Sb(0001) on a LiF(110) substrate was studied in ML-r2SCAN+rVV10 with HSE06 band edges, where its Schottky barrier to the conduction band equals 6.35 eV.